Zr₃Co₃TeAs₉ [#1] / ML-r2SCAN / highest plasma frequency 2.11 eV